1. Th$_{5}$Sb$_{3}$ in P4/mmm, $\mathrm{V_{Th}}^{0}$, in the thorium-rich limit: ML-r2SCAN meta-GGA formation enthalpy 1.32 eV
2. Y$_{6}$WO$_{12}$ in R-3, $\mathrm{V_{Y}}^{0}$, in the yttrium-rich limit: ML-r2SCAN meta-GGA formation enthalpy 13.54 eV